Compound  Symmetry  Theory  Ideal solar cell efficiency η (thickness L = 0.5 μm, direct absorption) [%]
K2YbBe2F8  R-3m, No. 166  ML-r2SCAN shifted to the HSE06 gap  0.3